ordered Ga0.5Al0.5F3 (R-3), oxygen at the fluorine position (O(F)), growth conditions giving the lowest defect formation energy / ML-r²SCAN with HSE06 band edges (remark: further charges may be stable) / ΔH_f (E_F = E_VBM + E_g/2): 1.94 eV
Ag2SnTe2S (Cmc21), interstitial H, in the growth that favours it most / ML-r²SCAN+rVV10 with HSE06 band edges (remark: further charges may be stable) / ΔH_f (E_F = E_VBM + E_g/2): 1.26 eV
FrGdZnS3 (Cmcm), interstitial Fr, in the growth that favours it most / ML-r²SCAN+rVV10 with HSE06 band edges (remark: further charges may be stable) / ΔH_f (E_F = E_VBM + E_g/2): 2.11 eV
FeP2 (Cmce), silicon at the phosphorus position (Si(P)), growth conditions giving the lowest defect formation energy / ML-r²SCAN with HSE06 band edges (remark: further charges may be stable) / ΔH_f (E_F = E_VBM + E_g/2): 0.77 eV
AlO(OH) (Cmc21), cobalt at the hydrogen position (Co(H)) / an ML model of the study of a defect (r²SCAN+rVV10, against HSE06's band edges) (remark: further charges may be stable) / defect formation energy at mid-gap under the most favorable growth conditions: 1.78 eV
ordered Ga0.5Al0.5Sb (I-42d), zinc at the gallium position (Zn(Ga)), growth conditions giving the lowest defect formation energy / ML-r²SCAN+rVV10 with HSE06 band edges (remark: further charges may be stable) / ΔH_f (E_F = E_VBM + E_g/2): -0.24 eV
La2OSeF2 (R-3m), sulfur at the oxygen position (S(O)), growth conditions giving the lowest defect formation energy / ML-r²SCAN with HSE06 band edges (remark: further charges may be stable) / ΔH_f (E_F = E_VBM + E_g/2): 1.85 eV
LaMnTeO6 (Pccn), oxygen self-interstitial (O(i)), growth conditions giving the lowest defect formation energy / ML-r²SCAN with HSE06 band edges (remark: further charges may be stable) / ΔH_f (E_F = E_VBM + E_g/2): 2.24 eV
InP (P63mc), palladium at the indium position (Pd(In)), growth conditions giving the lowest defect formation energy / ML-r²SCAN with HSE06 band edges (remark: further charges may be stable) / ΔH_f (E_F = E_VBM + E_g/2): 2.52 eV
Cu2CdGeTe3S (Cm), nickel at the copper position (Ni(Cu)), growth conditions giving the lowest defect formation energy / ML-r²SCAN+rVV10 with HSE06 band edges (remark: further charges may be stable) / ΔH_f (E_F = E_VBM + E_g/2): 0.85 eV
Pm2Se3 (Pnma), Se vacancy, in the growth that favours it most / ML-r²SCAN+rVV10 with HSE06 band edges (remark: further charges may be stable) / ΔH_f (E_F = E_VBM + E_g/2): -0.66 eV
MnGa2AsS2 (I-4m2), arsenic vacancy (V(As)), growth conditions giving the lowest defect formation energy / ML-r²SCAN with HSE06 band edges (remark: further charges may be stable) / ΔH_f (E_F = E_VBM + E_g/2): 1.90 eV
CsAcS2 (P63/mmc), rhenium at the actinium position (Re(Ac)), growth conditions giving the lowest defect formation energy / ML-r²SCAN with HSE06 band edges (remark: further charges may be stable) / ΔH_f (E_F = E_VBM + E_g/2): 2.65 eV
Hf3CoRh2Bi3 (I-4m2), iron at the cobalt position (Fe(Co)), growth conditions giving the lowest defect formation energy / ML-r²SCAN with HSE06 band edges (remark: further charges may be stable) / ΔH_f (E_F = E_VBM + E_g/2): 0.32 eV
BeZnSn2As4 (I-4), zinc vacancy (V(Zn)), growth conditions giving the lowest defect formation energy / ML-r²SCAN with HSE06 band edges (remark: further charges may be stable) / ΔH_f (E_F = E_VBM + E_g/2): 1.35 eV
Cu2MgSiTeSe3 (Cm), interstitial Co, in the growth that favours it most / ML-r²SCAN with HSE06 band edges (remark: further charges may be stable) / ΔH_f (E_F = E_VBM + E_g/2): 2.22 eV